compound, space group, functional, shear elastic modulus [GPa]
tantalum phosphide, P6₃/mmc, ML-r2SCAN meta-GGA, 122
LaY2Ge4, Amm2, ML-r2SCAN meta-GGA, 46
Nb2Al2NiHg, P4mm, ML-r2SCAN meta-GGA, 56
TaPtAs, Pnma, ML-r2SCAN meta-GGA, 44
Y₄Sc₂In₃Cu₃S₁₂, P2/m, ML-r2SCAN+rVV10, 32
LaTa₂Rh₃, P4/mmm, ML-r2SCAN meta-GGA, 49
Ir₁₅O₁₆, C2/m, ML-r2SCAN meta-GGA, 89
Zn₃Al₂O₆, I4/mmm, ML-r2SCAN+rVV10, 63
C₂₀H₂₀F₆PS₁₂, P1, ML-r2SCAN+rVV10, 6
Sc5Pd, Amm2, ML-r2SCAN meta-GGA, 32
Ta₂NiGa, P1̄, ML-r2SCAN meta-GGA, 78
Lu₆Sc₅SiO₁₇N, Cm, ML-r2SCAN+rVV10, 70
CoGa2GeO6, C2/c, ML-r2SCAN meta-GGA, 78
Ti3Ir4, I4/mmm, ML-r2SCAN meta-GGA, 93
Ag5InGa2, Immm, ML-DFT (PBEsol), 23
Ca₂Pt₃In, R3̄m, ML-r2SCAN meta-GGA, 49